Formula; Space group; Functional; Static dielectric constant ε0
Nb₂Si₄O₁₁; P1̄, #2; ML-r²SCAN+U and HSE06; 7.3
NiCo₃O₈; Cmc2₁, #36; ML-r²SCAN+U and HSE06; 12.7
LiZnSb; P6₃mc, #186; ML-r²SCAN; 24.6
Cs2RbAg3S3; P1; ML-r²SCAN and r²SCAN+rVV10; 7.9